Source of all values: a machine-learned model estimating the named method's output, not calculations or measurements. Some random noise has been added.

ML-HSE06 puts the pair binding energy for neutral pair from neutral constituents (isolated defects minus complex) for P on N's site next to interstitial H in wurtzite AlN (P63mc) at 1.1 eV.
Result for the Al(111)/C49-type TiSi2(010) interface with a sheet density of 5.6e14 O atoms per cm² (remark: this method has passed no lab check, and failed one on pairs that react), ML-r2SCAN+rVV10 level, film-substrate work of separation (including relaxation, with the impurity remaining on the surface where it is more stable): 1.5 J m-2.
Result for a vacancy of F next to Pt on Ca's site in CaF2 (Fm-3m), ML-HSE06 level, pair binding energy (neutral defects, energy released on pairing): about 0.4 eV.
If ML-HSE06 is used for the Zr_Al-Te_O complex in alpha-Al2O3, the resulting association energy for neutral defects (> 0 is attractive) is -0.1 eV.
Using ML-HSE06, we find that the E_bind for neutral defects (positive if bound) for a pair made of S incorporated on the Si sublattice and an interstitial Ta atom in zinc-blende SiGe (F-43m, cubic, ordered arrangement of the alloy atoms) is 1.5 eV.
